These calculated values have been blurred a little, so none is exact

[approximate r²SCAN] zinc-blende aluminium arsenide [F4̄3m, #216], Auᵢ migration, +1 charge state: 3D migration barrier = 0.49 eV
[approximate HSE06] ZB gallium monoarsenide, Zn_Ga–S_As center: E_b for S_As (q = +1) + Zn_Ga (q = -1) ⇌ (S_As–Zn_Ga) (q = 0) (isolated defects minus complex) = 0.31 eV